According to ML-r²SCAN, F6GeNi (R-3) has an incompressibility of 41 GPa.

According to ML-r²SCAN, RbSnGeSiP3 (Pnma) has a modulus of rigidity (G) of 14 GPa.

At the ML-HSE level, substitutional Ni on the Cu site (NiCu) in BCuO2 (I-42d) (remark: further charges may be stable) shows a (0/1+) level relative to the valence band maximum of 1.4 eV.

According to ML-r²SCAN, a MnTi electrode on a-Al2O3 (remark: a learned potential made the glass) has an unrelaxed work of separation of 3.3 J/m².

At the ML-r2SCAN+rVV10 level, Si0.91N0.09 glass (2.639 g/cc) (remark: a learned potential made the glass) shows a ΔEf of 0.1 eV per atom.

According to ML-r2SCAN+rVV10, Pd (001)/CrB-type TaB (111) (remark: this method failed a lab check) has an interfacial work of separation of 4.8 J/m².

At the ML-r2SCAN+rVV10 level, the (100) surface of Bi4GaKPtRh3 (P-1) shows a surface energy γ of 0.7 J/m².

At the ML-r2SCAN+rVV10 level, single-layer ZrSe3 contacted by Bi (0001) shows an unrelaxed work of separation W_sep of 0.5 J/m².

According to ML-HSE06 + SOC, the In0.1875Ga0.8125As0.3125P0.6875–In0.25Al0.5Ga0.25As0.9375Sb0.0625 heterointerface, (001) orientation, at the in-plane lattice constant of GaAs0.75P0.25 (remark: this method failed a lab check) has a valence-band edge of In0.1875Ga0.8125As0.3125P0.6875 above that of In0.25Al0.5Ga0.25As0.9375Sb0.0625 of -0.3 eV.

At the ML-r²SCAN level, ZnMnO4 (zinc manganese oxide) (Cmcm) shows an incompressibility of 84 GPa.

At the ML-r2SCAN on a learned potential's paths level, Ir vacancy migration in Ir2Se3 (iridium(III) selenide) (Pbcn) (ion charge: 3, path: the easiest) shows a migration energy ΔEm of 3.2 eV.

At the ML-r2SCAN+rVV10 with HSE06 band edges level, R-3m YOF(0001) on P63/mmc SrIn2P2(0001) shows a valence-band edge of YOF above that of SrIn2P2 of -3.8 eV.

At the ML-r²SCAN level, the (110) surface of Ni3CoO6 (nickel cobalt oxide) (P-1) shows a surface energy γ of 1.1 J/m².

According to ML-r2SCAN+rVV10, the (150) surface of Cs2HfO3 (cesium hafnium oxide) (Cmcm) has a VBM depth below vacuum of 3.5 eV.

At the ML-r2SCAN+rVV10 level, Pm-3m ScRh3(110) on Fd-3m C(111) (remark: this method failed a lab check) shows an interfacial work of separation of 5.5 J/m².

According to ML-r2SCAN+rVV10, CuSn6Sb10Pb2Au (R3m) has an estimated Eg of 0.0 eV.

According to ML-r²SCAN, In2SiGeF14 (P2/m) has a hole effective mass of 13 m₀.

According to ML-HSE06 + SOC, the Ga0.875Al0.125N–Cd0.6875Mg0.3125O heterointerface, (10−10) orientation, at the in-plane lattice constant of GaN (remark: this method failed a lab check) has a valence-band edge of Al0.125Ga0.875N above that of Mg0.3125Cd0.6875O of 0.0 eV.

According to ML-r²SCAN, the (10-10) surface of TmCuMg intermetallic (P-62m) has a surface energy γ of 1.3 J/m².

At the ML-RPBE level, the (112) surface of Ti5NbCo4 intermetallic (P4/mmm) shows an O adsorption energy (RPBE) of -2.7 eV.

According to ML-r²SCAN, EuHo3W8O22 (europium holmium tungsten oxide) (C2/c) (300 K) has a lattice thermal conductivity without isotope scattering of 5 W/(m·K).

At the ML-r2SCAN+rVV10 level, amorphous Si77Ca23 oxynitride with 37% N (remark: a learned potential made the glass) shows a ΔEf of -2.3 eV per atom.

According to ML-r2SCAN+rVV10, ordered Cs0.4Rb0.6Br (C2/m) has a modulus of rigidity (G) of 6 GPa.

At the ML-HSE level, Sb7Se93 glass (remark: a learned potential made the glass) shows an estimated bandgap energy with band tails omitted of 2.0 eV.